These calculated values have been blurred a little, so none is exact.

The predicted migration barrier for 3D diffusion for Wᵢ diffusion in zinc blende boron nitride (q = +2), using approximate DFT-HSE06, is about 1.9 eV.
Here the metastable E_c − ε(−2/−3) for a substitutional Al dopant adjacent to a substitutional Si dopant in cubic carbon (#227) is given by approximate DFT-HSE06 as 0.10 eV.
The approximate DFT-r2SCAN prediction for the solute energy within AlN referenced to that within GaN of an interstitial hydrogen atom at the interface of AlN grown on (0001)-oriented GaN (incorporated dose: 2.85x10^14 at/cm2) is 0.0 eV.
Evaluating the pair binding energy for neutral defects (positive = bound) for B on Si's site next to interstitial C in 4H-SiC (P63mc) with approximate DFT-HSE06 gives 5.0 eV.
Applied to the In₀.₅Al₀.₅As/In₀.₅Ga₀.₅As(001) interface, approximate DFT-r2SCAN gives the hole barrier from In₀.₅Al₀.₅As into In₀.₅Ga₀.₅As as -0.17 eV.
Approximate r2SCAN+rVV10 | monoclinic Pb₂O₃(100)/orthorhombic YScO₃(001) | work of separation (WoS) | about 1.44 J m-2
In approximate r2SCAN+rVV10 with HSE06 band edges, the hole barrier from WSeTe into MoSe₂ associated with 1L-MoSe₂/1L-WSeTe (remark: this method failed a lab check: barrier for holes) is 0.4 eV.
Turning to an Y substitutional on Ca adjacent to an interstitial H atom in fluorite calcium difluoride (remark: Y_Ca–H_i(+2) is lower with its parts further apart), the approximate DFT-HSE06 pair binding energy for (Y_Ca-Hᵢ)⁺² formed from Y_Ca⁺¹ + Hᵢ⁺¹ (positive = bound) amounts to -0.7 eV.
Modelling an Al substitutional on Zn adjacent to a S vacancy in zinc blende ZnS with approximate DFT-HSE06, one finds that the pair binding energy for neutral defects (positive = bound) is about 0.98 eV.
